A fitted model's guesses for materials that may not exist

Ba12Nb3V9Fe3O47 (P-1, no. 2), T = 300 K; ML-r2SCAN+U; isotopically pure lattice thermal conductivity: 1.27 W/(m K)
Li9BeZnSi2P25 (I-42m, no. 121), T = 300 K; ML-r2SCAN; isotopically pure lattice thermal conductivity: 1.35 W/(m K)
LiTaIrAl (F-43m, no. 216), temperature: 300; ML-r2SCAN; mean lattice thermal conductivity with one isotope of each element at 300 K by the Boltzmann equation in r2SCAN: 28.8 W/(m K)
Na4ZnP2 (R-3m), at 300 K; ML-r2SCAN+rVV10; isotopically pure lattice thermal conductivity: 2.65 W/(m K)
Na2Si2O5 (Aem2, no. 39), T = 300 K; ML-r2SCAN; isotopically pure lattice thermal conductivity: 3.7 W/(m K)
PdP2 (P43212, no. 96), T = 300 K; ML-r2SCAN; isotopically pure lattice thermal conductivity: 33 W/(m K)
HgZnS2 (P3m1); ML-r2SCAN; mean lattice thermal conductivity with one isotope of each element at 300 K by the Boltzmann equation in r2SCAN: 2.18 W/(m K)
Cs4GaAlSb4 (Pnma), temperature: 300; ML-r2SCAN; mean lattice thermal conductivity with one isotope of each element at 300 K by the Boltzmann equation in r2SCAN: 0.314 W/(m K)